Estimated by a model fitted to DFT

compound; theory; remark; work of separation (WoS) [J/m2]
TiO2 (101) (I4_1/amd)/GaSe (0001) (P6_3/mmc); ML-estimated r2SCAN+rVV10; -; 0.26
P63/m Nb3Se4(11-20) on P63/mmc Tc(10-10); ML-estimated r2SCAN+rVV10; -; 1.97
P4/mmm TiAlN2(110) [rock salt (100)] on Fm-3m Cu(111); ML-estimated r2SCAN+rVV10; -; 1.89
P6/mmm ZrB2(11-20) on R-3m Bi(0001); ML-estimated r2SCAN+rVV10; -; 1.31
Fe2B (001)/ZnSiN2 (010); ML-estimated r2SCAN+rVV10; this method failed a lab check: work of separation; 3.19
α-W (100)/CoGa3 (100); ML-estimated r2SCAN+rVV10; -; 4.44
ZrNi3 (0001)/SnO (001); ML-estimated r2SCAN+rVV10; this method failed a lab check: work of separation; 1.72
Th (100)/ZrPtGe (100); ML-estimated r2SCAN+rVV10; -; 3.41